The following values are all machine-learning estimates of the named functional's results, rather than calculations or measurements. Some random noise has been added.

The surrogate r²SCAN+rVV10 number for the interfacial work of separation of the Rh(111)/YF3(010) boundary decorated with 1.1e15 carbon atoms per square centimetre (remark: this method failed a lab check: a work of adhesion's change between two substrates) is 0.4 J/m².
At the surrogate r²SCAN level, the energy of segregation (dopant at the optimal interface site minus dopant in the semiconductor) for interstitial hydrogen at the interface of Zr2Si on Ge(100) (remark: an idealized interface) is -1.2 eV.
Result for Co(0001) on ZrSiO4(100) with 12.6 atoms of boron per square nanometre where the two meet (remark: not checked against measurements), surrogate r²SCAN level, relaxed film-substrate work of separation: 1.41 J/m².
The short answer is that the surrogate HSE06 binding energy Eb for neutral pair from neutral constituents (positive means attraction) for a vacancy of Te next to Ru on Cd's site in zinc-blende CdTe (F-43m) is 0.8 eV.
What does surrogate r²SCAN give for the segregation energy (best interface site versus semiconductor bulk, negative values favour pile-up) of the a-Mg0.8Al0.2O1.1/Si(100) heterointerface hosting one selenium atom in place of a host Si atom (remark: an idealized interface; a learned potential made the glass)? -0.98 eV.
Modelling a film of Au(111) on SrF2(111) with chlorine at an areal density of 8.9 nm^-2 at the interface (remark: this method failed a lab check: a work of adhesion's change between two substrates) with surrogate r²SCAN+rVV10, one finds that the impurity-modified work of separation is about 0.5 J/m².
